Task: estimate the ML-r2SCAN with HSE06 band edges result for W on Ta's site in Ba2LaTaO6 (P21/c) (remark: further charges may be stable).
Answer: (0/-1) charge transition level above the VBM 4.3 eV

Q: What does ML-r2SCAN with HSE06 band edges give for Fe on Hf's site in Hf2N2Se (P63/mmc) (remark: further charges may be stable)?
A: The (0/-1) charge transition level above the VBM is 0.2 eV.

Task: estimate the ML-HSE06 result for Te-site N (NTe) in TeSe3 (C2, no. 5) (remark: further charges may be stable).
Answer: (0/-1) charge transition level above the VBM 0.4 eV

Task: estimate the ML-HSE06 result for Te-site I (ITe) in MgTe2 (Pa-3, no. 205) (remark: further charges may be stable).
Answer: (0/-1) charge transition level above the VBM 1.2 eV

Q: What does ML-DD-RSH-CAM give for interstitial Ge (Ge_{i}) in CaSrGe4O10 (P3112, no. 151) (remark: further charges may be stable)?
A: The (0/-1) charge transition level above the VBM is 6.3 eV.

Q: What does ML-r2SCAN+rVV10 with HSE06 band edges give for a missing H atom (VH) in C10H8Br4O6Pb (C2/c, no. 15) (remark: further charges may be stable)?
A: The (0/-1) charge transition level above the VBM is 2.9 eV.

Q: What does ML-HSE06 give for C on O's site in SrCuSbOSe2 (P21/m) (remark: further charges may be stable)?
A: The (0/-1) charge transition level above the VBM is 0.5 eV.

Task: estimate the ML-HSE06 result for Te-site N (NTe) in ScSiTe3 (P-31m, no. 162) (remark: further charges may be stable).
Answer: (0/-1) charge transition level above the VBM 0.0 eV

Q: What does ML-HSE06 give for N on O's site in ZnSiO3 (C2/c) (remark: further charges may be stable)?
A: The (0/-1) charge transition level above the VBM is 2.1 eV.

Task: estimate the ML-r2SCAN+rVV10 with HSE06 band edges result for C on N's site in Li(NH3)BH4 (Pnma) (remark: further charges may be stable).
Answer: (0/-1) charge transition level above the VBM 5.4 eV

Q: What does ML-r2SCAN+rVV10 with HSE06 band edges give for a missing Li atom (VLi) in ScLiBaO3 (P21/m, no. 11) (remark: further charges may be stable)?
A: The (0/-1) charge transition level above the VBM is 0.9 eV.

Task: estimate the ML-DD-RSH-CAM result for interstitial H in S (Fd-3m) (remark: further charges may be stable).
Answer: (0/-1) charge transition level above the VBM 2.1 eV

Q: What does ML-HSE06 give for N vacancy in Zn2SnSiN4 (I-4) (remark: further charges may be stable)?
A: The (0/-1) charge transition level above the VBM is 2.9 eV.

Q: What does ML-HSE06 give for Te-site Co (CoTe) in zinc blende BeTe (remark: further charges may be stable)?
A: The (0/-1) charge transition level above the VBM is 1.0 eV.

Q: What does ML-HSE06 give for Se-site S (SSe) in MgBi2Se4 (R-3m, no. 166) (remark: further charges may be stable)?
A: The (0/-1) charge transition level above the VBM is 1.5 eV.

Task: estimate the ML-r2SCAN with HSE06 band edges result for Ca-site Fe (FeCa) in CaSr4O5 (I4/m, no. 87) (remark: further charges may be stable).
Answer: (0/-1) charge transition level above the VBM 4.4 eV

Task: estimate the ML-HSE06 result for P-site O (OP) in CdLiP (P4/nmm, no. 129) (remark: further charges may be stable).
Answer: (0/-1) charge transition level above the VBM 1.1 eV

Task: estimate the ML-r2SCAN with HSE06 band edges result for interstitial O (O_{i}) in Ca2GeO4 (P21/c, no. 14) (remark: further charges may be stable).
Answer: (0/-1) charge transition level above the VBM 2.7 eV

Q: What does ML-HSE06 give for Se-site F (FSe) in CuYBaSe3 (Cmcm, no. 63) (remark: further charges may be stable)?
A: The (0/-1) charge transition level above the VBM is 2.0 eV.

Q: What does ML-r2SCAN+rVV10 with HSE06 band edges give for In-site Zn (ZnIn) in SnIn2MgAs4 (I-42m, no. 121) (remark: further charges may be stable)?
A: The (0/-1) charge transition level above the VBM is 0.0 eV.

Q: What does ML-r2SCAN with HSE06 band edges give for O-site N (NO) in C3ZrO8 (P-1, no. 2) (remark: further charges may be stable)?
A: The (0/-1) charge transition level above the VBM is 2.4 eV.

Q: What does ML-r2SCAN with HSE06 band edges give for interstitial P in MgSnP2 (Cmcm) (remark: further charges may be stable)?
A: The (0/-1) charge transition level above the VBM is 1.1 eV.

Task: estimate the ML-HSE06 result for Al-site Te (TeAl) in Al4InP5 (Imm2, no. 44) (remark: further charges may be stable).
Answer: (0/-1) charge transition level above the VBM 1.9 eV

Q: What does ML-r2SCAN with HSE06 band edges give for In-site Ag (AgIn) in orthorhombic perovskite InPrO3 (remark: further charges may be stable; 4f levels left out)?
A: The (0/-1) charge transition level above the VBM is 1.9 eV.